Crystal & Space group & System & Theory & Work function [eV] \\
\hline
ScHfCu(21-30) slab & P63/mmc, No. 194 & - & ML-PBEsol & 3.66 \\
GaTiFeN2(001) slab & Pnma, No. 62 & - & ML-r2SCAN & 3.83 \\
Ca2PdSb(100) slab & P21/m, No. 11 & - & ML-PBEsol & 2.67 \\
Y4NiRu2(02-21) slab & R-3m, No. 166 & - & ML-r2SCAN & 2.94 \\
Ni2Sb2Se5(0001) slab & P-3m1, No. 164 & - & ML-r2SCAN+rVV10 & 5.04 \\
Ta3VRu2 & Cmmm & (010) surface & ML-r2SCAN & 4.64 \\
Ru2Sn & Pnma & (210) surface & ML-r2SCAN & 4.63 \\
Ti2V2Ni(111) slab & I4/mmm, No. 139 & - & ML-r2SCAN & 3.80 \\